Estimates, from a fitted model

Columns: ML-estimated band gap [electronvolts]; ML-estimated bulk modulus [GPa]; ML-estimated Debye temperature [kelvins]
Mg2AgInTe4: 1.69, 37.4, 176
Ge0.02Te0.99Pb0.98Se0.01: 0.30, 40.9, 168
Sc0.97Ca0.03CrN2: 1.38, 231, 758
NaCd4Sb3 (R-3m): 0.34, 33.6, 139
Cs0.98K0.02Cu2Cl3: 4.29, 16.4, 151
MnBeTeS: 2.27, 58, 270
Na3.6K0.4H6Se2O11 (Fdd2): 5.15, 28.8, 342
Rb2Hg3S4: 2.64, 25.7, 145
Li0.17Cu0.51Ag0.3InTe2: 0.93, 35.9, 176
Zn0.99Ga0.01As0.1Se0.9: 2.23, 62, 277
Ba2TiO3F2: 3.49, 73, 318
Cu1.92O0.9P0.009N0.171: 2.35, 101, 217
TbAgS2: 2.24, 64, 235
Mg5Ga8Te2Se15: 2.66, 41.3, 229
Fe1.71Ni1.14O4 (Fd-3m): 1.88, 185, 541
NaZr2Cu3Se6: 0.99, 45.1, 217